Estimates from a network trained on simulations for possibly hypothetical materials (not first-principles results).

At the ML-DFT (r2SCAN) level, Ca3RhZn in Pmmn shows a modulus of elasticity in shear of 16 GPa.
According to ML-DFT (r2SCAN), Pd4CuZn3 in I4/mmm has an incompressibility of 164 GPa.
At the ML-DFT (r2SCAN) level, the (1 0 3) tetragonal AlGe5Pa2 surface in P4/mmm, #123 shows an E_surf of 1.1 J/m².
According to ML-hybrid DFT (HSE06), a thulium substitutional on palladium in Mg1 O3 Pd2 in No. 44 (remark: further charges may be stable; 4f levels left out) has a (0/+) level relative to the valence band maximum of 1.5 eV.
At the ML-hybrid DFT (HSE06) level, Cu vacancy in Cu2CdSnS4 in I-4 (remark: further charges may be stable) shows a (-/0) level relative to the valence band maximum of 0.0 eV.
According to ML-DFT (r2SCAN), CaAuAlGe2 in I-4m2 has a ħω_p of 3.9 eV.
According to ML-HSE06, on the structure from r2SCAN, monoclinic Ag2HgO2Se2Si in C2, #5 has a high-frequency dielectric constant (HSE06) of 5.7.
At the ML-DFT (r2SCAN) level, orthorhombic Ba4Cu2SbZn in Immm, #71 shows a predicted bandgap of 0.0 eV.
According to ML-r2SCAN+U+rVV10, monoclinic AlF8Fe2 in Cm, #8 has a hole effective mass m_p* of 36 m0.
According to ML-hybrid DFT (HSE06), a Li atom occupying a Sr lattice site (Li_Sr) in monoclinic P2SiSr in C2/c, #15 (remark: further charges may be stable) has a (-/0) level relative to the valence band maximum of 0.2 eV.
According to ML-DFT (r2SCAN), monoclinic GaRu2U3 in P2_1/c, #14 has an enthalpy of formation of -0.3 eV atom⁻¹.
According to ML-RPBE, the (001) surface of V3Mo2Fe in P4/mmm has an E_ads of OH (RPBE) of -1.5 eV.
According to ML-DFT (r2SCAN), triclinic AsCdGeSbSn in P1, #1 (remark: without LO-TO splitting) has a maximum zone-center phonon frequency (no LO-TO splitting) of 231 1/cm.
At the ML-r2SCAN+U and HSE06 level, CsMoTcO7 in Pmn21 shows a static ε_r of 8.
At the ML-DFT (r2SCAN) level, a-Si-Sr-O-N (cation ratio Si:Sr = 90:10, N/(N+O) = 0.28) (remark: a learned potential made the glass) shows a predicted band gap (tail states included) of 3.5 eV.
At the ML-DFT (r2SCAN) level, a-SiScOx (Si:Sc = 68:32) (remark: a learned potential made the glass) shows a predicted band gap (tail states included) of 4.3 eV.